These calculated values have been blurred a little, so none is exact

When a complex of C on the O site and a Na interstitial in low quartz (SiO2) is calculated with approximate HSE06 (remark: C_O–Na_i(+2) may not be converged; C_O–Na_i(+1) is lower with its parts further apart), the transition level above valence band (+2/+1) is 1.45 eV.